Machine-learning estimates, not calculations

estimated r2SCAN gives interstitial Ti with charge +1 in SiC (space group P63mc) (4H) a diffusion barrier of 2.89 eV.